Properties predicted by machine learning for materials that may not exist (not calculations).

Calculations on CaSr2As2 (P-3m1) with ML-r2SCAN yield a density of 3.8 g/cm³.